Approximate values from a learned model for known or invented materials (not simulated directly):

Mo on Cd2SeTe(001); ML-r2SCAN; specific interface energy γ_i 1.35 J m-2
ScSb contact on α-Ga₂O₃(0001); ML-r2SCAN; specific interface energy γ_i -3.33 J m-2
PdGe on β-Ga2O3(100); ML-r2SCAN; specific interface energy γ_i 1.66 J m-2
ErSi on 3C-SiC(001); ML-r2SCAN; specific interface energy γ_i 2.06 J m-2
Co on Cd2SeTe(110); ML-r2SCAN; specific interface energy γ_i 1.94 J m-2
Yb contact on O-terminated diamond(001); ML-r2SCAN; specific interface energy γ_i -6.22 J m-2
Zr₂Cu contact on AlN(0001); ML-r2SCAN; specific interface energy γ_i 1.47 J m-2
Sc3Si5 on AlGaAs2(110); ML-r2SCAN; specific interface energy γ_i 0.23 J m-2
Ta₂AlC contact on O-terminated diamond(111); ML-r2SCAN; specific interface energy γ_i -5.46 J m-2
NbAu₂ contact on GaP(110); ML-r2SCAN; specific interface energy γ_i 1.16 J m-2
EuSi₂ contact on CdZnTe₂(001); ML-r2SCAN; specific interface energy γ_i -0.46 J m-2
Nb₂Se₃ contact on ZnO(0001); ML-r2SCAN; specific interface energy γ_i 0.08 J m-2
ScGe contact on CdS(10-10); ML-r2SCAN; specific interface energy γ_i -1.27 J m-2
TaPt₃ contact on CdTe(001); ML-r2SCAN; specific interface energy γ_i 1.14 J m-2
Ru₂B₃ contact on diamond(111); ML-r2SCAN; specific interface energy γ_i 3.37 J m-2
RhSi contact on GaSb(001); ML-r2SCAN; specific interface energy γ_i 0.99 J m-2
CoGa contact on ZnSe(110); ML-r2SCAN; specific interface energy γ_i 1.01 J m-2
La on Ga2AsSb(001); ML-r2SCAN; specific interface energy γ_i -3.80 J m-2
V₂AlC contact on BAs(001); ML-r2SCAN; specific interface energy γ_i 0.96 J m-2
MoAl5 on SiGe(001); ML-r2SCAN; specific interface energy γ_i 1.14 J m-2
Nb₃Ga contact on BeTe(110); ML-r2SCAN; specific interface energy γ_i 0.77 J m-2
VSn₂ contact on BeTe(001); ML-r2SCAN; specific interface energy γ_i 0.70 J m-2
NiP contact on ZnO(000-1); ML-r2SCAN; specific interface energy γ_i 1.16 J m-2
NiSb on AlGaAs2(110); ML-r2SCAN; specific interface energy γ_i 0.93 J m-2
LaPt₅ contact on InGaAs₂(001); ML-r2SCAN; specific interface energy γ_i 0.36 J m-2
Hf₂Si contact on GaSb(001); ML-r2SCAN; specific interface energy γ_i 0.88 J m-2
HfZn₂ contact on GaAs(001); ML-r2SCAN; specific interface energy γ_i 0.33 J m-2
NiB on AlP(110); ML-r2SCAN; specific interface energy γ_i 0.99 J m-2
AuGa₂ contact on ZnO(10-10); ML-r2SCAN; specific interface energy γ_i 0.67 J m-2
HfPd₃ contact on GaN(10-10); ML-r2SCAN; specific interface energy γ_i 1.50 J m-2
V₃Ge contact on AlGaN₂(0001); ML-r2SCAN; specific interface energy γ_i 0.93 J m-2
VN contact on GaN(0001); ML-r2SCAN; specific interface energy γ_i 1.08 J m-2